# Approximate values from a learned model for materials that may not exist (not calculations)

We ran ML-HSE06 + spin-orbit coupling on the AlP/AlGaSb (Al fraction 0.1875) heterojunction on InP(001) (remark: this method failed a lab check) and found that its hole barrier from the first layer into the second is -1.4 eV. When the InAlAs (In fraction 0.625)/AlGaSb (Al fraction 0.25) heterojunction on InP(001) is calculated with ML-HSE06 + spin-orbit coupling (remark: this method failed a lab check), the hole barrier from the first layer into the second is -0.9 eV. When bilayer HfNBr (space group 59) is calculated with ML-r2SCAN+rVV10 (remark: this method failed a lab check), the work of separation is 0.25 J/m². We ran ML-HSE06 + spin-orbit coupling on the AlGaAs (Al fraction 0.5)/AlGaAs (Al fraction 0.1875) heterojunction on GaAs(001) (remark: this method failed a lab check) and found that its electron barrier from the first layer into the second is -0.2 eV. When Ba1 Ca1 Mg1 P1 Sb1 (1 0 1) [#36] (from the bulk band edges) is calculated with ML-HSE, the ionization potential is 3.4 eV. We ran ML-r²SCAN on Ba3 Lu3 O14 Sb1 Sn2 (10-11) [#150] and found that its ionization potential is 4.9 eV. When Ag5 Co2 Cu5 Ge10 Sr3 [#87] is calculated with ML-r²SCAN, the resistivity at 300 K is 47 μΩ cm. We ran ML-r²SCAN on a neutral carbon vacancy in C1 Hf1 Y1 [#160] (C-rich) and found that its formation energy is 2.5 eV.